La2TeO6 [P321, No. 150] | ML-DFT (r2SCAN) | phonon free energy at 600 K -65 meV/atom
LiCd2BS4 [Pmn21] | ML-DFT (r2SCAN) | phonon free energy at 600 K -103 meV/atom
AgGaP2O6 [C2, No. 5] | ML-r²SCAN+rVV10 | phonon free energy at 600 K -26 meV/atom
Pr3Y9ScB13O39 [C2/c, No. 15] | ML-DFT (r2SCAN) | phonon free energy at 600 K 4 meV/atom
NiF2 [Fm-3m, No. 225] | ML-DFT (r2SCAN) | phonon free energy at 600 K -66 meV/atom
Ca2TaV3O12 [R-3, No. 148] | ML-DFT (r2SCAN) | phonon free energy at 600 K -43 meV/atom
ThPd3 [R-3m, No. 166] | ML-DFT (r2SCAN) | phonon free energy at 600 K -217 meV/atom
Mn2Ni5O2F11 [P-1, No. 2] | ML-r²SCAN+U | phonon free energy at 600 K -70 meV/atom
Ba2Si2Ge3As6O28 [Cmce] | ML-DFT (r2SCAN) | phonon free energy at 600 K -17 meV/atom
NbRu3 [Pm-3m] | ML-DFT (r2SCAN) | phonon free energy at 600 K -159 meV/atom
KSbO(OH)4 [P-1, No. 2] | ML-DFT (r2SCAN) | phonon free energy at 600 K 64 meV/atom
Mg4Se3Te [Pmn21, No. 31] | ML-r²SCAN+rVV10 | phonon free energy at 600 K -156 meV/atom
Ag2CdTiS4 [I-4] | ML-DFT (r2SCAN) | phonon free energy at 600 K -177 meV/atom
Ba3Sn2WO9 [C2/m, No. 12] | ML-r²SCAN+U | phonon free energy at 600 K -88 meV/atom
RaIr2P2 [I4/mmm, No. 139] | ML-DFT (r2SCAN) | phonon free energy at 600 K -159 meV/atom
Mg2Ga8Si3Se14S3 [Cm, No. 8] | ML-r²SCAN+rVV10 | phonon free energy at 600 K -151 meV/atom